## amorphous SiO2/HfO2 with an oxide layer of 50% B and 50% Mg
ML-r²SCAN results
remark: a learned potential made the glass; this method failed a lab check; the HfO2 is largely crystalline
threshold voltage shift: -0.281 V

## amorphous SiO$_2$/HfO$_2$ with a mixed-oxide dipole layer (50% Nb, 50% Ti)
ML-r²SCAN results
remark: a learned potential made the glass; this method failed a lab check; the HfO2 is largely crystalline
threshold voltage shift: -0.164 V

## amorphous SiO$_2$/HfO$_2$ with a mixed-oxide dipole layer (75% C, 25% Tl)
ML-r²SCAN results
remark: a learned potential made the glass; this method failed a lab check; the HfO2 is largely crystalline
threshold voltage shift: -0.960 V

## amorphous SiO$_2$/HfO$_2$ with a mixed-oxide dipole layer (75% Mg, 25% Gd)
ML-r²SCAN results
remark: a learned potential made the glass; this method failed a lab check; the HfO2 is largely crystalline
threshold voltage shift: -0.375 V

## amorphous SiO$_2$/HfO$_2$ with a mixed-oxide dipole layer (75% Ta, 25% Tl)
ML-r²SCAN results
remark: a learned potential made the glass; this method failed a lab check; the HfO2 is largely crystalline
threshold voltage shift: -0.452 V

## amorphous SiO$_2$/HfO$_2$ with a mixed-oxide dipole layer (50% Ac, 50% Nb)
ML-r²SCAN results
remark: a learned potential made the glass; this method failed a lab check; the HfO2 is largely crystalline
threshold voltage shift: -0.388 V

## amorphous SiO$_2$/HfO$_2$ with a mixed-oxide dipole layer (75% W, 25% Ho)
ML-r²SCAN results
remark: a learned potential made the glass; this method failed a lab check; the HfO2 is largely crystalline
threshold voltage shift: -0.181 V

## amorphous SiO$_2$/HfO$_2$ with a mixed-oxide dipole layer (75% Ce, 25% Sm)
ML-r²SCAN results
remark: a learned potential made the glass; this method failed a lab check; the HfO2 is largely crystalline
threshold voltage shift: -0.476 V

## amorphous SiO2/HfO2 with an oxide layer of 75% Sm and 25% La
ML-r²SCAN results
remark: a learned potential made the glass; this method failed a lab check; the HfO2 is largely crystalline
threshold voltage shift: -0.537 V

## amorphous SiO$_2$/HfO$_2$ with a mixed-oxide dipole layer (75% U, 25% Nb)
ML-r²SCAN results
remark: a learned potential made the glass; this method failed a lab check; the HfO2 is largely crystalline
threshold voltage shift: -0.248 V

## amorphous SiO2/HfO2 with an oxide layer of 75% Ca and 25% La
ML-r²SCAN results
remark: a learned potential made the glass; this method failed a lab check; the HfO2 is largely crystalline
threshold voltage shift: -0.832 V

## amorphous SiO2/HfO2 with an oxide layer of 75% Y and 25% Tc
ML-r²SCAN results
remark: a learned potential made the glass; this method failed a lab check; the HfO2 is largely crystalline
threshold voltage shift: -0.362 V

## amorphous SiO$_2$/HfO$_2$ with a mixed-oxide dipole layer (50% Be, 50% Pr)
ML-r²SCAN results
remark: a learned potential made the glass; this method failed a lab check; the HfO2 is largely crystalline
threshold voltage shift: -0.331 V

## amorphous SiO$_2$/HfO$_2$ with a mixed-oxide dipole layer (75% Ge, 25% Sm)
ML-r²SCAN results
remark: a learned potential made the glass; this method failed a lab check; the HfO2 is largely crystalline
threshold voltage shift: -0.169 V

## amorphous SiO$_2$/HfO$_2$ interface with 3.6×10¹⁴ cations per cm² (50% Ho, 50% Sn) added as an oxide layer
ML-r²SCAN results
remark: a learned potential made the glass; this method failed a lab check; the HfO2 is largely crystalline
threshold voltage shift: -0.182 V

## amorphous SiO$_2$/HfO$_2$ with a mixed-oxide dipole layer (75% Ce, 25% Sr)
ML-r²SCAN results
remark: a learned potential made the glass; this method failed a lab check; the HfO2 is largely crystalline
threshold voltage shift: -0.592 V

## amorphous SiO$_2$/HfO$_2$ with a mixed-oxide dipole layer (50% U, 50% Zr)
ML-r²SCAN results
remark: a learned potential made the glass; this method failed a lab check; the HfO2 is largely crystalline
threshold voltage shift: -0.174 V

## amorphous SiO2/HfO2 with an oxide layer of 75% P and 25% Ac
ML-r²SCAN results
remark: a learned potential made the glass; this method failed a lab check; the HfO2 is largely crystalline
threshold voltage shift: -0.536 V

## amorphous SiO$_2$/HfO$_2$ with a mixed-oxide dipole layer (50% La, 50% Ti)
ML-r²SCAN results
remark: a learned potential made the glass; this method failed a lab check; the HfO2 is largely crystalline
threshold voltage shift: -0.355 V

## a-SiO$_2$/a-HfO$_2$ (Sc oxide layer, 3.6×10¹⁴ cations cm⁻²)
ML-r²SCAN results
remark: a learned potential made the glass; this method failed a lab check; the HfO2 is largely crystalline
threshold voltage shift: -0.118 V

## amorphous SiO$_2$/HfO$_2$ with a mixed-oxide dipole layer (50% Ce, 50% Sn)
ML-r²SCAN results
remark: a learned potential made the glass; this method failed a lab check; the HfO2 is largely crystalline
threshold voltage shift: -0.310 V

## amorphous SiO$_2$/HfO$_2$ with a mixed-oxide dipole layer (75% Pr, 25% Ta)
ML-r²SCAN results
remark: a learned potential made the glass; this method failed a lab check; the HfO2 is largely crystalline
threshold voltage shift: -0.454 V

## amorphous SiO$_2$/HfO$_2$ with a mixed-oxide dipole layer (50% Ba, 50% Pa)
ML-r²SCAN results
remark: a learned potential made the glass; this method failed a lab check; the HfO2 is largely crystalline
threshold voltage shift: -0.688 V

## amorphous SiO$_2$/HfO$_2$ with a mixed-oxide dipole layer (50% Ba, 50% Mo)
ML-r²SCAN results
remark: a learned potential made the glass; this method failed a lab check; the HfO2 is largely crystalline
threshold voltage shift: -0.851 V

## amorphous SiO2/HfO2 with an oxide layer of 50% Th and 50% Ti
ML-r²SCAN results
remark: a learned potential made the glass; this method failed a lab check; the HfO2 is largely crystalline
threshold voltage shift: -0.218 V

## amorphous SiO2/HfO2 with an oxide layer of 50% La and 50% P
ML-r²SCAN results
remark: a learned potential made the glass; this method failed a lab check; the HfO2 is largely crystalline
threshold voltage shift: -0.490 V

## amorphous SiO$_2$/HfO$_2$ with a mixed-oxide dipole layer (75% Ge, 25% Nb)
ML-r²SCAN results
remark: a learned potential made the glass; this method failed a lab check; the HfO2 is largely crystalline
threshold voltage shift: -0.105 V

## amorphous SiO$_2$/HfO$_2$ with a mixed-oxide dipole layer (75% Ce, 25% In)
ML-r²SCAN results
remark: a learned potential made the glass; this method failed a lab check; the HfO2 is largely crystalline
threshold voltage shift: -0.422 V

## amorphous SiO2/HfO2 with an oxide layer of 50% Mg and 50% Sr
ML-r²SCAN results
remark: a learned potential made the glass; this method failed a lab check; the HfO2 is largely crystalline
threshold voltage shift: -0.820 V

## amorphous SiO$_2$/HfO$_2$ with a mixed-oxide dipole layer (50% Li, 50% Zr)
ML-r²SCAN results
remark: a learned potential made the glass; this method failed a lab check; the HfO2 is largely crystalline
threshold voltage shift: -0.561 V

## amorphous SiO$_2$/HfO$_2$ with a mixed-oxide dipole layer (75% Ge, 25% Ga)
ML-r²SCAN results
remark: a learned potential made the glass; this method failed a lab check; the HfO2 is largely crystalline
threshold voltage shift: -0.006 V